Surrogate-model predictions

ML-r2SCAN+rVV10 predicts that the rhombohedral Zr3O(10-11)/cubic Cs2TeBr6(100) interface (remark: this method failed a lab check: work of separation) has a work per unit area to separate the interface into two free surfaces of 0.89 J/m^2. ML-r2SCAN+rVV10 gives P4/mmm NbIr(101) on Ibam Ba2ZnAs2(010) (remark: this method failed a lab check: work of separation) a work per unit area to separate the interface into two free surfaces of 1.68 J/m^2. ML-r2SCAN+rVV10 predicts that the tetragonal AgAuF4(110)/cubic RbF(100) interface has a work per unit area to separate the interface into two free surfaces of 0.46 J/m^2. ML-r2SCAN+rVV10 gives the cubic Nb3Pt(110)/tetragonal CdZnTe2(100) [zincblende (110)] interface (remark: this method failed a lab check: work of separation) a work per unit area to separate the interface into two free surfaces of 2.23 J/m^2. ML-r2SCAN+rVV10 predicts that the hexagonal Ti3Al(0001)/cubic Cu2O(111) interface (remark: this method failed a lab check: work of separation) has a work per unit area to separate the interface into two free surfaces of 4.4 J/m^2. ML-r2SCAN+rVV10 gives the tetragonal Ir3Si(101)/hexagonal CdBr2(0001) interface (remark: this method failed a lab check: work of separation) a work per unit area to separate the interface into two free surfaces of 0.38 J/m^2. ML-r2SCAN+rVV10 gives Fd-3m YRh2(110) on I-42m Ag2ZnSnS4(001) (remark: this method failed a lab check: work of separation) a work per unit area to separate the interface into two free surfaces of 2.25 J/m^2. ML-r2SCAN+rVV10 predicts that the W(111) [Im-3m]/orthorhombic Ru2Si(001) interface has a work per unit area to separate the interface into two free surfaces of 5.6 J/m^2. ML-r2SCAN+rVV10 gives the rhombohedral RbLuSe2(10-14)/cubic NaI(110) interface a work per unit area to separate the interface into two free surfaces of 0.3 J/m^2. ML-r2SCAN+rVV10 predicts that the cubic ZrN(100)/cubic Si(111) interface (remark: this method failed a lab check: work of separation) has a work per unit area to separate the interface into two free surfaces of 2.25 J/m^2. ML-r2SCAN+rVV10 predicts that the orthorhombic Ti2Se(100)/hexagonal Zn(0001) interface has a work per unit area to separate the interface into two free surfaces of 2.32 J/m^2. ML-r2SCAN+rVV10 gives the hexagonal Ti2AlC(0001)/trigonal Ta2C(01-11) interface a work per unit area to separate the interface into two free surfaces of 4.31 J/m^2. ML-r2SCAN+rVV10 predicts that a RuAl(110) coating on LiTaO3(10−10) (remark: this method failed a lab check: a work of adhesion's change between two substrates) has a reversible work per unit area to separate the interface into two free surfaces of 1.41 J/m^2. ML-r2SCAN+rVV10 predicts that Fm-3m Ir(100) on Fm-3m Cu(110) has a work per unit area to separate the interface into two free surfaces of 4.17 J/m^2. ML-r2SCAN+rVV10 predicts that P42/ncm AuI(001) on P2/c ZnWO4(010) has a work per unit area to separate the interface into two free surfaces of 0.26 J/m^2. ML-r2SCAN+rVV10 gives the cubic ScAl3(111)/cubic Ag(110) interface a work per unit area to separate the interface into two free surfaces of 2.05 J/m^2. ML-r2SCAN+rVV10 predicts that the tetragonal MnAl(001)/cubic CaTe(100) interface (remark: this method failed a lab check: work of separation) has a work per unit area to separate the interface into two free surfaces of 1.09 J/m^2. ML-r2SCAN+rVV10 predicts that the hexagonal HfB2(11-20)/cubic ScPt3(100) interface has a work per unit area to separate the interface into two free surfaces of 4.59 J/m^2. ML-r2SCAN+rVV10 predicts that Pnma TcP3(100) on P2/c InNbO4(010) has a work per unit area to separate the interface into two free surfaces of 1.23 J/m^2. ML-r2SCAN+rVV10 predicts that the cubic Co(100)/orthorhombic V2C(111) interface has a work per unit area to separate the interface into two free surfaces of 4.47 J/m^2. ML-r2SCAN+rVV10 gives the tetragonal IrO2(100)/hexagonal CrSi2(10-10) interface (remark: this method failed a lab check: work of separation) a work per unit area to separate the interface into two free surfaces of 4.39 J/m^2. ML-r2SCAN+rVV10 predicts that a Zr(0001) coating on ZrSi2(001) (remark: this method has passed no lab check, and failed one on pairs that react) has a reversible work per unit area to separate the interface into two free surfaces of 3.91 J/m^2. ML-r2SCAN+rVV10 gives the tetragonal MoO2(101)/orthorhombic TaNi3(100) interface a work per unit area to separate the interface into two free surfaces of 3.11 J/m^2. ML-r2SCAN+rVV10 predicts that the cubic K(111)/tetragonal CuAl2(211) interface has a work per unit area to separate the interface into two free surfaces of 1.01 J/m^2.